ML estimates for known or invented materials (not simulated directly).

Calculations on a-B–Ti–Ba–O (24.1 at.% B, 9.1 at.% Ti, 6.3 at.% Ba and 60.6 at.% O) with ML-r2SCAN+rVV10 (remark: a learned potential made the glass) yield a mass per unit volume of 3.29 g/cm3.
Calculations on Ce2AmN3 [Immm] with ML-PBEsol yield a bulk modulus K of 156 GPa.
With ML-r2SCAN+rVV10 with HSE06 band edges, we obtain for ScTaO$_{4}$(010) on SnO$_{2}$(101) an E$_{v}$(film) - E$_{v}$(substrate) of -0.25 eV.
Calculations on a-ZrO$_{2}$ with a crystalline Ir$_{3}$Lu metal gate with ML-r2SCAN (remark: a learned potential made the glass) yield a rigid work of separation of 3.65 J m⁻².
With ML-r2SCAN with HSE06 band edges, we obtain for Nd on Hf's site in CsHf4O7N [P-1] (remark: further charges may be stable; 4f levels left out) a transition level ε(+1/0) measured from the VBM of 0.68 eV.
Calculations on Hf-site vanadium in Lu$_{4}$Hf$_{3}$O$_{12}$ (lutetium hafnium oxide) [P$\bar{1}$] with ML-r2SCAN with HSE06 band edges (remark: further charges may be stable) yield a transition level ε(0/-1) measured from the VBM of 3.44 eV.
Calculations on a (105) slab of Fe-Ti-Ga compound Fe$_{2}$TiGa [I4/mmm] with ML-r2SCAN yield a surface energy of 1.97 J m⁻².
With ML-r2SCAN, we obtain for the (131) surface of Pr8Al3As3Se2 [Cmmm] a workfunction of 3.25 eV.